Calculated results with some random noise added

approximate DFT-HSE06 predicts that migration of the Ag interstitial in zinc blende aluminium arsenide in F-43m (singly positive) has a three-dimensional migration energy of 0.14 eV. approximate DFT-HSE06 predicts that migration of the P interstitial in bulk 2H-tungsten(IV) sulfide in P63/mmc (singly negative) has an energy barrier for migration within the (0 0 1) plane of 2.22 eV. approximate DFT-r2SCAN gives migration of the vanadium interstitial in 3C-carborundum in F-43m (net charge 0, unpaired electrons: 5) (remark: In r2SCAN, at the highest saddle, a mostly filled level lies 0.13 eV above the host's conduction edge, so with that method's gap the defect may not hold this charge there; If the spin changes on the way, to 3 unpaired electrons, the barrier in r2SCAN could be as low as 2.88 eV; If the spin changes on the way, to 3 unpaired electrons, the barrier in HSE06 could be as low as 2.90 eV; If the spin changes on the way, to 1 unpaired electrons, the barrier in r2SCAN in the smaller cell could be as low as 3.09 eV) a three-dimensional migration energy of 3.78 eV. approximate DFT-r2SCAN predicts that migration of the F interstitial in fluorite-type nickel disilicide in Fm-3m has a three-dimensional migration energy of 1.41 eV. approximate DFT-r2SCAN predicts that Al migration by the vacancy mechanism in MgO in Fm-3m (rock-salt, on Mg's site, paired with a vacancy of Mg, charge -1) has a three-dimensional migration energy of 1.72 eV.